ML estimates for possibly hypothetical materials.

According to ML-r²SCAN, a (101̄0)-oriented As1 Nb1 Zr1 surface (space group P6̄2m) has a surface energy per unit area of 1.88 J/m².